Estimated by a model fitted to DFT

surrogate DFT (r2SCAN) predicts that diffusion of interstitial cobalt in θ-Al2O3 (charge state +2) has a migration barrier of 0.44 eV. ML-hybrid DFT (HSE06) gives diffusion of interstitial tin in fluorite-type CaF2 (charge state +2) a migration barrier of 1.67 eV. estimated hybrid DFT (HSE06) gives vacancy-mediated germanium diffusion on the boron sublattice in zinc-blende BAs (charge state +2) a migration barrier of 4.1 eV. estimated DFT (r2SCAN) predicts that C migration by the interstitial mechanism in GeO2 (space group P42/mnm) (rutile, charge -2) has a migration barrier of 1.74 eV.